A fitted model's guesses (not simulated directly):

La2PdZn (Pmm2) was studied in ML-DFT-r2SCAN, where its largest principal plasma frequency equals 3.62 eV.
Within ML-DFT-r2SCAN, TiRuSi (Pnma) is found to have a largest principal plasma frequency of 1.70 eV.
Within ML-r2SCAN+rVV10, Ni(001) bonded to Si-terminated Mo3Si(110) (remark: this method failed a lab check) is found to have an interfacial work of adhesion (bounded above by 2γ of the metal) of 4.33 J/m^2.
ScFe4P2 (P42/mnm) was studied in ML-DFT-r2SCAN, where its first-moment Debye temperature equals 437 K.
ScZnAu4O8 (P212121) was studied in ML-r2SCAN shifted to the HSE06 gap, where its long-wavelength birefringence equals 0.44.
Within ML-r2SCAN+rVV10, C10H18F2O7 (Pc) is found to have an energy separation to the next conduction band of 0.02 eV.
Within ML-DFT-r2SCAN, Ca4Pd2Ag5 (P2/m) is found to have an interband ε2 at 1.5 eV of 14.4.
Within ML-r2SCAN+SOC, LiHSO4 (P2_1/c) is found to have a spin-splitting energy ΔE (CB) of 0.0 meV.
O-site N in ZrO2 (Pca2_1) (under the most favorable growth conditions for the defect) was studied in ML-r2SCAN with HSE06 band edges (remark: further charges may be stable), where its formation energy at the VBM for charge state 0 equals 2.16 eV.
Nb10Sb3Sn3 (Fmm2) was studied in ML-DFT-r2SCAN, where its cohesive energy (E_coh) equals 5.38 eV/atom.
Si6MnRh (Pm-3) was studied in ML-DFT-r2SCAN, where its molecular-field ordering temperature equals 265 K.
Within ML-DFT-r2SCAN, La2Te3Au (Pm) is found to have a K of 51 GPa.
YbPtGe (P-6m2) was studied in ML-DFT-r2SCAN, where its interband ε2 at 3 eV equals 7.46.
Within ML-r2SCAN+U, the (001) surface of SrTi4O8 (C2/m) is found to have an offset of occupied surface levels above the VB edge of 0.147 eV.
Within ML-r2SCAN+rVV10, BaCaSb (I4/mmm) is found to have an effective electron mass in the c direction of 1.30 m₀.
SrNiAs2O7 (C2) was studied in ML-r2SCAN+U, where its m*_DOS,h equals 9.4 m₀.
KLiThSe3 (Cmcm) (temperature: 300 K) was studied in ML-r2SCAN+rVV10, where its lattice contribution to the thermal diffusivity equals 1.15 mm²/s.
Ti4MoVC4H2 (P4mm) was studied in ML-DFT-PBEsol, where its magnitude of the spin polarization at the Fermi level equals 2.0 %.
CsAg3S2 (C2/m) was studied in ML-r2SCAN shifted to the HSE06 gap, where its photon energy at which the direct absorption coefficient reaches 1 μm⁻¹ equals 1.41 eV.
Within ML-r2SCAN+rVV10 shifted to the HSE06 gap, RbSrCa5ZrTlTe9 (P-1) is found to have a birefringence Δn at 589 nm of 0.33.
Pb5ScAl4 (P4/mmm) was studied in ML-DFT-r2SCAN, where its optical reflectivity R at 633 nm equals 72.0 %.
Within ML-DFT-r2SCAN, ScPd9Al2 (P4/mmm) is found to have a minimum unscreened plasma energy over polarizations of 3.55 eV.
Cd3Al3S8 (R-3m) was studied in ML-DFT-r2SCAN, where its crystallographic density Dx equals 3.82 g cm⁻³.
Within ML-DFT-r2SCAN, Sc4MnCu5 (Pmma) is found to have a current spin polarisation P of 4 %.
Sr4NiRu (C2/c) was studied in ML-DFT-r2SCAN, where its figure of merit ρλ along the optimal transport axis equals 28.5 ×10⁻¹⁶ Ω m².
VIn4Cu3F24 (P4/m) was studied in ML-r2SCAN+U shifted to the HSE06 gap, where its Abbe number equals 15.3.
Within ML-DFT-r2SCAN, ScCoIn2 (Ima2) is found to have an optical reflectivity R at 450 nm of 54.2 %.
Within ML-DFT-r2SCAN, Ru2TiGa (P4/mmm) is found to have a N(EF) including spin-orbit coupling of 0.554 per eV per atom.
Cs3TlO2 (Pnma) was studied in ML-r2SCAN shifted to the HSE06 gap, where its Abbe number equals 8.1.
Within ML-DFT-r2SCAN, Zn2HfO4 (R-3m) (temperature: 300 K) is found to have a constant-volume heat capacity of 2.59 MJ/(m³ K).
Within ML-DFT-r2SCAN, Ba6HoSc(BO3)6 (R-3) is found to have a vibrational contribution to the free energy at 298 K of 53 meV/atom.
Sr5Al35V4Ga2 (P-3m1) was studied in ML-DFT-r2SCAN, where its minimum unscreened plasma energy over polarizations equals 1.71 eV.